Surrogate-model predictions

compound & space group & case & functional & migration barrier [eV] \\
\hline
TiO2 & P42/mnm & Fe migration by the interstitial mechanism, rutile, charge +3 & estimated r²SCAN & 1.07 \\